# Values estimated by a neural network for known or invented materials (not simulated directly)

At the ML-r²SCAN level, MnGa26Cu6Ru3 (Cmmm) shows an interband ε2 (3 eV) of 20.5.